Q: What does ML-r2SCAN give for Ir in dilute solid solution in fcc Ag?
A: The heat of solution with respect to the pure elemental solute is 1.64 eV.

Q: What does ML-r²SCAN+rVV10 give for HfP2Se6 in R3, rhombohedral (remark: without LO-TO splitting)?
A: The maximum zone-center phonon frequency (no LO-TO splitting) is 491 cm-1.

Q: What does ML-r²SCAN+rVV10 give for a film of Co(0001) on TiAl-terminated Ti3AlC(001) (remark: this method failed a lab check)?
A: The interface separation energy is 3.67 J m-2.

Q: What does ML-r²SCAN+rVV10 give for hexagonal Nb4AlC3(0001) on pyrochlore Ho2Zr2O7(110) (remark: this method failed a lab check)?
A: The work of separation per unit area is 1.36 J m-2.

Q: What does ML-r2SCAN give for AgAlS2 in R3c, rhombohedral (evaluated at temperature T = 300 K)?
A: The isotopically pure lattice thermal conductivity is 1.28 W/m-K.

Task: estimate the ML-r²SCAN+U result for MnIn2SnO6 in R3, rhombohedral (evaluated at temperature T = 300 K).
Answer: isotopically pure lattice thermal conductivity 9.7 W/m-K

Task: estimate the ML-r2SCAN result for LiAl5O2N4 in Cc, monoclinic.
Answer: hole effective mass m_h* 2.49 m₀

Task: estimate the ML-HSE06 + SOC result for the InAs/Al0.4375Ga0.5625As0.25Sb0.75 interface, coherently strained to (110)-oriented InAs (remark: this method failed a lab check).
Answer: E_v(InAs) - E_v(Al0.4375Ga0.5625As0.25Sb0.75) -0.36 eV

Q: What does ML-r²SCAN+rVV10 give for C12H14N2O4S in Pc, monoclinic?
A: The CBM effective mass is 7.2 m₀.

Q: What does ML-HSE06 give for Ir3Au2Ti2 in P4/mmm, tetragonal?
A: The estimated bandgap is 0.00 eV.

Q: What does ML-r2SCAN give for KAl(SO4)2 in C2/m, monoclinic?
A: The estimated bandgap is 6.64 eV.

Q: What does ML-r²SCAN, quasi-harmonic to first order give for BaPd3Bi in Imma, orthorhombic?
A: The α_V/3 at 300 K (r2SCAN) is 14.9 ppm/°C.

Task: estimate the ML-r²SCAN with HSE06 band edges result for a Sb substitutional on Te in zincospiroffite (Zn2Te3O8) (remark: further charges may be stable).
Answer: (+/0) level relative to the valence band maximum 1.38 eV

Q: What does ML-r²SCAN+rVV10 give for C8H21NO4S in P-1, triclinic?
A: The CBM effective mass is 1.27 m₀.

Q: What does ML-r²SCAN+rVV10 give for Rb2Au2IBr3 in Pmmn, orthorhombic?
A: The CBM effective mass is 0.54 m₀.

Q: What does ML-HSE06 give for Sr2GaTaO6 in R-3m, rhombohedral?
A: The ε_∞ is 3.92.

Q: What does ML-r²SCAN+rVV10 give for TiC glass (atomic ratio Ti:C = 41:59, 2.506 g/cc) (remark: a learned potential made the glass)?
A: The ΔE_form is -0.23 eV per atom.

Q: What does ML-r²SCAN with HSE06 band edges give for ScNiGa2 on c-BN(110) (remark: this method failed a lab check)?
A: The Schottky barrier height for electrons is 2.83 eV.

Q: What does ML-r2SCAN give for K2MgSiO4 in Pca21?
A: The static k value is 7.5.

Task: estimate the ML-r²SCAN+rVV10 result for BaSrMgAs2 in Cmc21, orthorhombic (remark: without LO-TO splitting).
Answer: maximum zone-center phonon frequency (no LO-TO splitting) 268 cm-1

Task: estimate the ML-r2SCAN result for Pt in dilute solid solution in alpha-Cr.
Answer: heat of solution with respect to the pure elemental solute -0.20 eV

Task: estimate the ML-r2SCAN result for a neutral missing S atom in Ca3SnSeS3 in P21/c, monoclinic (S-rich conditions).
Answer: defect formation energy 4.04 eV

Task: estimate the ML-r²SCAN+U result for inverse spinel NiGa2O4 in Imma, orthorhombic.
Answer: CBM effective mass 0.29 m₀

Task: estimate the ML-HSE06 result for Ba2ScGa3C7 in P1 (remark: without LO-TO splitting).
Answer: maximum zone-center phonon frequency (no LO-TO splitting) 1779 cm-1

Q: What does ML-r²SCAN+rVV10 give for Ta–Hf–Al–O–N glass (28.2 at.% Ta, 4.5 at.% Hf, 1.7 at.% Al, 32.8 at.% O and 32.8 at.% N) (remark: a learned potential made the glass)?
A: The ΔE_form is -2.21 eV per atom.

Task: estimate the ML-r2SCAN result for a single B ↔ Ag site swap in Ag3B in Immm, orthorhombic (charge: 0).
Answer: site-exchange energy for two neighboring atoms 3.33 eV

Q: What does ML-HSE06 + SOC give for the Zn0.8125Mg0.1875Se0.0625Te0.9375/MgS interface, coherently strained to (001)-oriented GaAs (remark: this method failed a lab check)?
A: The E_c(MgS) - E_c(Zn0.8125Mg0.1875Se0.0625Te0.9375) is 0.01 eV.

Q: What does ML-r2SCAN give for ScTiAlCo3 in P4/mmm?
A: The heat of formation is -0.43 eV per atom.

Q: What does ML-r2SCAN give for RbTaS2 in P63/mmc, hexagonal?
A: The mean κ_lat at 300 K with no phonon–isotope scattering (r2SCAN phonon BTE) is 12.2 W/m-K.

Q: What does ML-r2SCAN give for the (010) facet of Pr8Ti9Al4O36 in Pc, monoclinic?
A: The surface energy per unit area is 1.38 J m-2.

Q: What does ML-r²SCAN+rVV10 give for a single Nb ↔ I site swap in TlNbI3Br3 in R3, rhombohedral (charge: 0)?
A: The site-exchange energy for two neighboring atoms is 3.86 eV.

Task: estimate the ML-r²SCAN+U result for Fe3(PO4)(OH)6·3H2O in R3m, rhombohedral.
Answer: hole effective mass m_h* 5.0 m₀